Approximate values from a learned model for known or invented materials (not first-principles results).

Calculations on Hf5Si3 deposited on H-terminated diamond(110) with ML-r²SCAN with HSE06 band edges (remark: this method failed a lab check) yield a Schottky barrier height for electrons of 4.89 eV.

Calculations on Gd3GaO6 (space group No. 2) with ML-r²SCAN and HSE06 yield a static dielectric constant ε_0 of 14.5.

With ML-r²SCAN with hybrid band edges, we obtain for GaN with a Ti0.6Al0.4N1.2 overlayer (remark: a learned potential made the glass; this method failed a lab check) a conduction-band offset ΔE_c (insulator minus the semiconductor) of 0.11 eV.

With an ML model of a learned potential, we obtain for amorphous Si22.3Ta12O48N17.7 a specific mass of 4.37 g/cc.

With ML-r2SCAN, we obtain for Sm deposited on InGaAs2(110) a γ_int of -3.46 J/m2.

With ML-r2SCAN, we obtain for MnFeAgPd9 (space group No. 189) a ΔE_f of -0.16 eV per atom.

Calculations on Mg_i migration in MgIrZn2 (space group No. 14) (path: the easiest) with ML-HSE06 on a learned potential's paths yield a diffusion energy barrier of 0.43 eV.

Calculations on ML PdS2 on an Y(0001) electrode with ML-r²SCAN+rVV10 yield an unrelaxed W_sep of 6.06 J/m2.

With ML-r²SCAN+rVV10, we obtain for TlScGa4CSe6 (space group No. 216) a ΔE_f of -0.73 eV per atom.

With ML-r²SCAN+rVV10 with HSE06 band edges, we obtain for cubic CdSe(110) on a cubic BaSnO3(100) substrate a hole barrier from the film into the substrate of 1.77 eV.

With ML-r²SCAN with HSE06 band edges, we obtain for Si_P in Cu4SnP10 (space group No. 160) (in the growth that favours it most) (remark: further charges may be stable) a formation energy with the Fermi level at midgap of 1.07 eV.

With ML-r²SCAN+rVV10, we obtain for K(110) on NbB(111) (CrB structure) (remark: this method failed a lab check) a work of separation (WoS) of 1.03 J/m2.

Calculations on Mg vacancy in SrMgGe (space group Pnma) with ML-HSE06 (remark: further charges may be stable) yield a charge-state transition level (0/−) referenced to the VBM of 0.00 eV.

Calculations on Li_Zn in pirquitasite (Ag2ZnSnS4) (space group No. 82) with ML-r²SCAN with HSE06 band edges (remark: further charges may be stable) yield a charge-state transition level (0/−) referenced to the VBM of 0.07 eV.

Calculations on Rb2PbZnO4 (space group No. 82) with ML-r2SCAN yield a m_h* of 2.65 m₀.

With ML-r2SCAN, we obtain for SrPd3As (space group No. 129) a shear modulus of 35.3 GPa.

Calculations on amorphous lead-gallium-arsenic-tellurium-selenium (33 at.% Pb, 11 at.% Ga, 16 at.% As, 10 at.% Te and 30 at.% Se) with an ML model of a learned potential yield a specific mass of 5.40 g/cc.

With ML-r2SCAN, we obtain for amorphous Ge53Si47 oxide (remark: a learned potential made the glass) a static relative permittivity ε_r of 4.65.

With ML-r2SCAN, we obtain for TaV2 deposited on AlGaAs2(001) a γ_int of 0.40 J/m2.

Calculations on amorphous Al27.4Ti10.7La4.7O32.6N24.6 with ML-r²SCAN+rVV10 (remark: a learned potential made the glass) yield a gravimetric density of 3.89 g/cc.

Calculations on Tl2LaSe2S7 (space group No. 15) with ML-r²SCAN+rVV10 yield an estimated E_gap of 1.51 eV.

Calculations on amorphous Si20.3Zn11.9Al6.1O61.7 with ML-r²SCAN+rVV10 (remark: a learned potential made the glass) yield a gravimetric density of 3.11 g/cc.

With ML-r2SCAN, we obtain for La6In2Ge (space group P-6m2) a compression modulus of 41.5 GPa.

With ML-r²SCAN+rVV10, we obtain for Fm-3m Au(110) on I-42m Cu2ZnGeS4(001) (remark: this method failed a lab check) a work of interfacial separation of 1.11 J/m2.